Machine-learning estimates, not calculations

surrogate HSE06 run on α-quartz GeO2, one S atom in place of a host O atom immediately neighbouring substitutional Ga on the O site finished: defect-pair binding energy for Ga_O(+3) + S_O(0) → Ga_O–S_O(+3) = 1.09 eV
estimated HSE06 run on β-Ga2O3, Mo_Ga-Sr_Ga pair (remark: shallow levels aren't counted) finished: transition level for +1/0 relative to the VBM = 2.42 eV